Estimates, from a fitted model

Thanks — so LiCdF3 has an ML-estimated elastic stiffness constant C12 of 54 GPa, right?
Thanks — so Cd2Ge has an ML-estimated elastic stiffness constant C12 of 37 GPa, right?